A fitted model's guesses for known or invented materials

When Mn2Rh9Ir [P4/mmm] is calculated with ML-r2SCAN, the imaginary part of the interband dielectric function at 1.25 eV is 65.
We ran ML-r2SCAN on Ti2Au3Al4Ge2 [Cmmm] and found that its imaginary part of the interband dielectric function at 1.25 eV is 27.5.
We ran ML-r2SCAN on tetragonal HoIr$_2$Ta$_2$ intermetallic [No. 129] and found that its imaginary part of the interband dielectric function at 1.25 eV is 21.0.
We ran ML-r2SCAN on Sc6C2ZnS3 [C2/m] and found that its imaginary part of the interband dielectric function at 1.25 eV is 11.2.
When orthorhombic Hf$_2$Sc$_6$Tl$_3$Pd$_9$ intermetallic [No. 65] is calculated with ML-r2SCAN, the imaginary part of the interband dielectric function at 1.25 eV is 21.9.
We ran ML-r2SCAN on trigonal HfSn$_3$Pt$_8$Au$_{36}$ intermetallic [No. 164] and found that its imaginary part of the interband dielectric function at 1.25 eV is 27.0.
When monoclinic Ca$_4$Cu$_2$In$_5$ intermetallic [No. 10] is calculated with ML-r2SCAN, the imaginary part of the interband dielectric function at 1.25 eV is 22.6.
When orthorhombic ScWPt$_3$ intermetallic [No. 63] is calculated with ML-r2SCAN, the imaginary part of the interband dielectric function at 1.25 eV is 28.9.
When orthorhombic La$_3$Au$_3$Ge$_7$ (lanthanum gold germanide) [No. 38] is calculated with ML-r2SCAN, the imaginary part of the interband dielectric function at 1.25 eV is 32.3.
We ran ML-r2SCAN on rhombohedral Zr$_3$TaC$_2$N$_2$ [No. 166] and found that its imaginary part of the interband dielectric function at 1.25 eV is 5.87.
When Pt5Zn4Al [P4/mmm] is calculated with ML-r2SCAN, the imaginary part of the interband dielectric function at 1.25 eV is 14.7.
When tetragonal SrLaCu$_2$ intermetallic [No. 123] is calculated with ML-r2SCAN, the imaginary part of the interband dielectric function at 1.25 eV is 12.9.
We ran ML-r2SCAN on MgNbFe3CoPt2 [P-6m2] and found that its imaginary part of the interband dielectric function at 1.25 eV is 35.3.
When monoclinic Mg$_5$MnFeB$_8$ (magnesium manganese iron boride) [No. 8] is calculated with ML-r2SCAN, the imaginary part of the interband dielectric function at 1.25 eV is 22.4.
We ran ML-r2SCAN on BaNi5Ge3 [Cmcm] and found that its imaginary part of the interband dielectric function at 1.25 eV is 31.2.
We ran ML-r2SCAN on triclinic TaAl$_3$Si$_2$Rh$_4$ [No. 1] and found that its imaginary part of the interband dielectric function at 1.25 eV is 21.0.
When orthorhombic Na$_7$Mg$_2$Ta$_2$CdCu$_2$ [No. 40] is calculated with ML-r2SCAN, the imaginary part of the interband dielectric function at 1.25 eV is 25.9.
When Sc8Fe3Ag21 [I4/mmm] is calculated with ML-r2SCAN, the imaginary part of the interband dielectric function at 1.25 eV is 24.2.
We ran ML-r2SCAN on Ti2ScGa9 [P4/mmm] and found that its imaginary part of the interband dielectric function at 1.25 eV is 23.4.
When monoclinic BaLaNbAl$_8$Ir$_5$ [No. 8] is calculated with ML-r2SCAN, the imaginary part of the interband dielectric function at 1.25 eV is 27.6.
When LaMg11Sc [C2/m] is calculated with ML-r2SCAN, the imaginary part of the interband dielectric function at 1.25 eV is 44.3.
We ran ML-r2SCAN on cubic Ce$_8$Mg$_7$In$_7$Ir$_3$ intermetallic [No. 216] and found that its imaginary part of the interband dielectric function at 1.25 eV is 33.4.
When monoclinic Ti$_2$ZnGa$_3$ intermetallic [No. 10] is calculated with ML-r2SCAN, the imaginary part of the interband dielectric function at 1.25 eV is 25.4.
When monoclinic Rh$_4$SiAs$_3$ [No. 6] is calculated with ML-r2SCAN, the imaginary part of the interband dielectric function at 1.25 eV is 16.8.